Surrogate-model predictions

Within ML-estimated r²SCAN+rVV10, P63mc ZnO(10-10) on P63mc AlN(11-20) is found to have a separation work of 2.15 J/m^2.
I-42d AgGaS2(101) on Fm-3m KH(110) was studied in ML-estimated r²SCAN+rVV10, where its separation work equals 0.83 J/m^2.